formula	symmetry	system	theory	remark	result
La$_2$AgPO$_2$	P6$_3$/mmc	temperature: 300 K	ML-r2SCAN meta-GGA	-	heat capacity at constant volume (C$_v$) 1.92 MJ/(m³ K)
W2SrMgN	P4/mmm	-	ML-r2SCAN meta-GGA	-	interband ε$_2$ at 5 eV 5.77
Fr2KCoCl6	Immm	-	ML-r²SCAN+U+rVV10 shifted to the HSE06 gap	-	direct absorption coefficient at 589 nm 0.0 per μm
Cs$_3$Al$_2$F$_9$	P6$_3$/mmc	temperature: 300 K	ML-r2SCAN meta-GGA	-	median τ$_{ph}$ (heat carriers) 4.4 ps
Zr$_9$Ge$_7$	I-42m	-	ML-r2SCAN meta-GGA	-	calculated density 7.09 g/cm3
NiZn3O4	Pm-3m	-	ML-r²SCAN+rVV10	-	cohesive energy of the solid 4.15 eV per atom
TaFeSb	F-43m	substitutional silicon impurity at the antimony site	ML-r²SCAN with HSE06 band edges	further charges may be stable	(0/+) defect level below the bottom of the conduction band 1.17 eV
SnWO4	Cmmm	-	ML-r2SCAN meta-GGA	-	interband ε$_2$ at 1.25 eV 1.36
SrFe2Br8	C2/m	-	ML-r²SCAN+U+rVV10 shifted to the HSE06 gap	-	estimated absorption threshold measured from the band-gap energy 0.063 eV
SrCu4Rh6	P-6m2	-	ML-r2SCAN meta-GGA	-	interband ε$_2$ at 0.75 eV 78
SrPd$_3$Ge	Imma	-	ML-r2SCAN meta-GGA	-	650 nm reflectance 50.2 %
PdRh$_2$Cu	Ama2	-	ML-r2SCAN meta-GGA	-	root-mean-square Fermi velocity 2.75 ×10⁵ m/s